Cs4CaBr6 (R-3c) | ML-r2SCAN+rVV10 | estimated change in band gap per unit volumetric strain -2.89 eV